A fitted model's guesses for possibly hypothetical materials.

amorphous Hf17Ti12.6Sc4.4O65.9 / ML-r2SCAN+rVV10 (remark: a learned potential made the glass) / density: 6.88 g cm⁻³
amorphous Ti21.1Ba12.8Zr3.8O62.4 / ML-r2SCAN+rVV10 (remark: a learned potential made the glass) / density: 4.61 g cm⁻³
amorphous W50Ti43Mg7 oxide / ML-r2SCAN+rVV10 (remark: a learned potential made the glass) / density: 5.01 g cm⁻³
amorphous TaAlB (atomic ratio Ta:Al:B = 64:13:23) / ML-r²SCAN (remark: a learned potential made the glass) / density: 13.43 g cm⁻³
amorphous Hf14W10.4Zn8.1O67.4 / ML-r2SCAN+rVV10 (remark: a learned potential made the glass) / density: 7.31 g cm⁻³
amorphous AgSbTeSe (atomic ratio Ag:Sb:Te:Se = 20:34:9:37) / ML-r2SCAN+rVV10 (remark: a learned potential made the glass) / density: 6.19 g cm⁻³
amorphous TiZrCo (atomic ratio Ti:Zr:Co = 66:25:9) / ML-r²SCAN (remark: a learned potential made the glass) / density: 5.49 g cm⁻³
amorphous Se18S82 / ML-r2SCAN+rVV10 (remark: a learned potential made the glass) / density: 2.42 g cm⁻³
amorphous Al72Sr16La12 oxynitride with 36% N / ML-r2SCAN+rVV10 (remark: a learned potential made the glass) / density: 3.88 g cm⁻³
amorphous GeTeSeS (atomic ratio Ge:Te:Se:S = 23:15:8:54) / ML-r2SCAN+rVV10 (remark: a learned potential made the glass) / density: 3.31 g cm⁻³
amorphous NiFeB (atomic ratio Ni:Fe:B = 51:28:21) / ML-r²SCAN (remark: a learned potential made the glass) / density: 7.98 g cm⁻³
amorphous Zr16.4Ta7.9Si4.1Nb3.1O68.5 / ML-r2SCAN+rVV10 (remark: a learned potential made the glass) / density: 5.64 g cm⁻³
amorphous Fe34B29Co21Ta16 / ML-r²SCAN (remark: a learned potential made the glass) / density: 9.92 g cm⁻³
amorphous InGeSbTe (atomic ratio In:Ge:Sb:Te = 14:37:9:40) / ML-r2SCAN+rVV10 (remark: a learned potential made the glass) / density: 5.73 g cm⁻³
amorphous InAlSe (atomic ratio In:Al:Se = 53:36:11) / ML-r2SCAN+rVV10 (remark: a learned potential made the glass) / density: 5.30 g cm⁻³
amorphous Ge25Si25Sb16Se34 / ML-r2SCAN+rVV10 (remark: a learned potential made the glass) / density: 4.41 g cm⁻³
amorphous Al27.8Hf7.1Si6.6O37.5N21.1 / ML-r2SCAN+rVV10 (remark: a learned potential made the glass) / density: 4.51 g cm⁻³
amorphous HfTeS (atomic ratio Hf:Te:S = 8:58:34) / ML-r2SCAN+rVV10 (remark: a learned potential made the glass) / density: 5.02 g cm⁻³
amorphous Ge17Zn7.6W5.9Al4.2O65.4 / ML-r2SCAN+rVV10 (remark: a learned potential made the glass) / density: 4.67 g cm⁻³
amorphous Nb19.1Bi13.3O67.6 / ML-r2SCAN+rVV10 (remark: a learned potential made the glass) / density: 6.16 g cm⁻³
amorphous Sn22.1La12P1.1O64.9 / ML-r2SCAN+rVV10 (remark: a learned potential made the glass) / density: 6.29 g cm⁻³
amorphous Si33S51Se8As8 / ML-r2SCAN+rVV10 (remark: a learned potential made the glass) / density: 2.28 g cm⁻³
amorphous ZrMoCuN (atomic ratio Zr:Mo:Cu:N = 34:31:14:21) / ML-r²SCAN (remark: a learned potential made the glass) / density: 7.78 g cm⁻³
amorphous Sn23.3Ga9.9In2.1O64.7 / ML-r2SCAN+rVV10 (remark: a learned potential made the glass) / density: 6.34 g cm⁻³
amorphous AsBS (atomic ratio As:B:S = 25:31:44) / ML-r2SCAN+rVV10 (remark: a learned potential made the glass) / density: 2.88 g cm⁻³
amorphous Lu21.8Zr15.2O63 / ML-r2SCAN+rVV10 (remark: a learned potential made the glass) / density: 7.68 g cm⁻³
amorphous GeSbSeS (atomic ratio Ge:Sb:Se:S = 10:27:41:22) / ML-r2SCAN+rVV10 (remark: a learned potential made the glass) / density: 4.46 g cm⁻³
amorphous Si51Ni44Mg5 oxide / ML-r2SCAN+rVV10 (remark: a learned potential made the glass) / density: 3.25 g cm⁻³
amorphous Si17.1Nb13Zn1.6O68.3 / ML-r2SCAN+rVV10 (remark: a learned potential made the glass) / density: 3.15 g cm⁻³
amorphous In16.2Si14Y4.8Sn1.8O63.2 / ML-r2SCAN+rVV10 (remark: a learned potential made the glass) / density: 4.96 g cm⁻³
amorphous P63Hf37 oxide / ML-r2SCAN+rVV10 (remark: a learned potential made the glass) / density: 4.47 g cm⁻³
amorphous B30.4Al9.6O60 / ML-r2SCAN+rVV10 (remark: a learned potential made the glass) / density: 2.07 g cm⁻³